Machine-learning estimates, not calculations

| Crystal | Symmetry | System | Method | Result |
|---|---|---|---|---|
| monoclinic zirconia | P21/c, monoclinic | cobalt in an interstitial position neighboring lithium in an interstitial position | ML-hybrid DFT (HSE06) | binding energy (Fermi energy at mid-gap, energy released on pairing) -0.1 eV |
| diamond (carbon) | - | beryllium substitutional neighboring a chlorine substitutional | ML-predicted hybrid DFT (HSE06) | binding energy ((Be_C–Cl_C)^- from Be_C^2- + Cl_C^+, energy released on pairing) 4.55 eV |
| 4H-silicon carbide | P63mc, hexagonal | manganese in an interstitial position neighboring oxygen in an interstitial position | ML-estimated hybrid DFT (HSE06) | binding energy (neutral pair from neutral constituents, energy released on pairing) 1.44 eV |
| monoclinic HZO (HfZrO4) | Pc, monoclinic | beryllium substituting for hafnium neighboring magnesium substituting for zirconium, ordered alloy structure | ML-hybrid DFT (HSE06) | binding energy ((Be_Hf–Mg_Zr)^2- from Be_Hf^0 + Mg_Zr^2-, energy released on pairing) 0.96 eV |
| orthorhombic disilicon dinitride oxide (Si2N2O) | Cmc21, orthorhombic | aluminum substituting for silicon neighboring titanium substituting for silicon | ML-hybrid DFT (HSE06) | binding energy ((Al_Si–Ti_Si)^0 from Al_Si^0 + Ti_Si^0, energy released on pairing) 0.22 eV |
| α-alumina | R-3c, rhombohedral | iron substituting for aluminum neighboring titanium substituting for aluminum | ML-predicted hybrid DFT (HSE06) | binding energy ((Fe_Al–Ti_Al)^+ from Fe_Al^0 + Ti_Al^+, energy released on pairing) 0.1 eV |
| HfO2 | Pca21 | Cd on Hf's site next to a vacancy of Hf | ML-estimated hybrid DFT (HSE06) | binding energy ((Cd_Hf–V_Hf)^0 from Cd_Hf^0 + V_Hf^0, energy released on pairing) 1.27 eV |
| α-quartz silica | - | calcium substituting for silicon neighboring fluorine substituting for oxygen | ML-predicted hybrid DFT (HSE06) | binding energy ((Ca_Si–F_O)^+ from Ca_Si^0 + F_O^+, energy released on pairing) 2.34 eV |
| w-aluminum nitride | - | beryllium substituting for aluminum neighboring carbon in an interstitial position | ML-estimated hybrid DFT (HSE06) | binding energy ((Be_Al–C_i)^0 from Be_Al^- + C_i^+, energy released on pairing) 1.93 eV |
| β-Ga2O3 | C2/m | Si on Ga's site next to interstitial Li | ML-estimated hybrid DFT (HSE06) | binding energy ((Si_Ga–Li_i)^2+ from Si_Ga^+ + Li_i^+, energy released on pairing) -0.36 eV |
| argutite (germanium dioxide) | - | silver substituting for germanium neighboring nitrogen substituting for oxygen | ML-predicted hybrid DFT (HSE06) | binding energy ((Ag_Ge–N_O)^3- from Ag_Ge^3- + N_O^0, energy released on pairing) 0.1 eV |
| cuprite (cuprous oxide) | - | strontium substituting for copper neighboring carbon in an interstitial position | ML-predicted hybrid DFT (HSE06) | binding energy (Fermi energy at the conduction band edge, energy released on pairing) 1.45 eV |